Estimated by a model fitted to DFT

Within estimated HSE06, interstitially diffusing Hf in the 0 charge state in SiC (F-43m) (3C) is found to have a migration barrier of 1.76 eV. Within surrogate HSE06, the In_Zr substitutional defect directly beside interstitial Mn in monoclinic ZrO2 (P21/c) (remark: shallow levels aren't counted) is found to have a transition level above valence band (+2/+1) of 2.16 eV.